SrMg(SO4)2 (R-3, rhombohedral) by ML-DFT-r2SCAN → effective mass of electrons 0.5 mₑ
ScRh on a 3C-SiC (100) substrate by ML-r²SCAN with HSE06 band edges (remark: this method failed a lab check) → n-type barrier height 0.4 eV
C20H18OS (P21, monoclinic), Zr dopant on a H site (ZrH) by ML-DFT-r2SCAN (remark: further charges may be stable) → acceptor level (0/1-) above Ev 3.1 eV
ZnF2 (I-42d, tetragonal), temperature: 300 by ML-DFT-r2SCAN → isotropic average of the lattice thermal conductivity tensor at 300 K without isotopic disorder (phonon Boltzmann equation, r2SCAN meta-GGA) 2.4 W m⁻¹ K⁻¹
ZnCd7Se8 (F-43m, cubic), Al dopant on a Zn site (AlZn) by ML-r²SCAN+rVV10 with HSE06 band edges (remark: further charges may be stable) → donor level (1+/0) above Ev 1.6 eV
amorphous Ga0.06As0.39Te0.1Se0.45 by an ML model of a learned potential → mass density (ρ) 4.5 g/cm³
amorphous Al0.56Y0.29Si0.15O1.57 by an ML model of a learned potential → mass density (ρ) 3.6 g/cm³
BaMgO2 (P3121, trigonal) by ML-r²SCAN0 → optical permittivity ε_opt 3.1